Within ML-r2SCAN+rVV10 with HSE06 band edges, Ca2V2O7(100) with a PrMg(100) overlayer (remark: this method failed a lab check; 4f levels left out) is found to have an electron barrier height of 0.55 eV. Within ML-r2SCAN meta-GGA, MgZnZrO4 (space group Pnna) is found to have a r2SCAN electronic dielectric constant of 3.91. Within ML-r2SCAN+U, Cs2Li3FeO4 (space group Ibam) is found to have an estimated bandgap of 3.23 eV. Nb3Sn on diamond(001) was studied in ML-r2SCAN with HSE06 band edges (remark: this method failed a lab check), where its electron barrier height equals 3.90 eV. Zr0.81Si0.08B0.11 metallic glass was studied in ML-r2SCAN meta-GGA (remark: a learned potential made the glass; the modulus is about 15% above a fully relaxed glass's), where its Young's modulus equals 86 GPa. Within ML-r2SCAN+rVV10, rhombohedral ZnInPO (space group R3m) (at 300 K) is found to have a monoisotopic lattice thermal conductivity of 8.4 W/mK. Within ML-r2SCAN meta-GGA, amorphous Si65Ca26Mg9 oxide (remark: a learned potential made the glass) is found to have an εs of 6.78. Within ML-r2SCAN meta-GGA, an amorphous SiO2/HfO2 stack with an oxide layer whose cations are 50% tungsten and 50% zirconium (remark: a learned potential made the glass; this method failed a lab check; the HfO2 is largely crystalline) is found to have a threshold-voltage change (ΔVTH) of -0.150 V.